Machine-learning estimates for real and hypothetical materials (not simulated directly):

[ML-HSE06 + SOC] InGaSb (In fraction 0.6875)/In0.25Al0.375Ga0.375Sb heterojunction on a (001) InSb substrate (remark: this method failed a lab check): valence band offset ΔEv (positive if lower in In0.25Al0.375Ga0.375Sb) = 0.0 eV
[ML-r2SCAN meta-GGA] AlGaAs2(001) covered by LaZn5: interfacial energy σ = 0.0 J/m²